| Formula | Functional | Remark | Result |
|---|---|---|---|
| AlP0.1875Sb0.8125/In0.3125Ga0.6875As0.1875Sb0.8125 on ZnSe0.1875Te0.8125(001) | ML-HSE06 + spin-orbit coupling | this method failed a lab check | CBO (In0.3125Ga0.6875As0.1875Sb0.8125 − AlP0.1875Sb0.8125) -0.43 eV |
| In0.8125Al0.1875As0.1875P0.8125–In0.25Ga0.75As0.9375P0.0625 heterointerface on a (110) InP substrate | ML-HSE06 + spin-orbit coupling | this method failed a lab check | CBO (In0.25Ga0.75As0.9375P0.0625 − In0.8125Al0.1875As0.1875P0.8125) -0.45 eV |
| In0.5Al0.5P/GaAs0.6875P0.3125 on Ge(001) | ML-HSE06 + spin-orbit coupling | this method failed a lab check | CBO (GaAs0.6875P0.3125 − In0.5Al0.5P) 0.02 eV |
| Cd0.5625Zn0.4375Se–Ga0.0625In0.9375P heterointerface on a (110) InP substrate | ML-HSE06 + spin-orbit coupling | this method failed a lab check | CBO (In0.9375Ga0.0625P − Zn0.4375Cd0.5625Se) 0.07 eV |
| In0.0625Al0.9375P/GaAs0.875P0.125 on GaAs(001) | ML-HSE06 + spin-orbit coupling | this method failed a lab check | CBO (GaAs0.875P0.125 − In0.0625Al0.9375P) 0.33 eV |
| Al0.75Ga0.25P/ZnSe on MgS0.6875Se0.3125(001) | ML-HSE06 + spin-orbit coupling | this method failed a lab check | CBO (ZnSe − Al0.75Ga0.25P) 0.17 eV |
| In0.75Ga0.25As0.5625Sb0.4375/In0.5625Al0.4375As on GaSb(001) | ML-HSE06 + spin-orbit coupling | this method failed a lab check | CBO (In0.5625Al0.4375As − In0.75Ga0.25As0.5625Sb0.4375) 0.28 eV |
| In0.375Ga0.625As/GaAs on InP(001) | ML-HSE06 + spin-orbit coupling | this method failed a lab check | CBO (GaAs − In0.375Ga0.625As) 0.21 eV |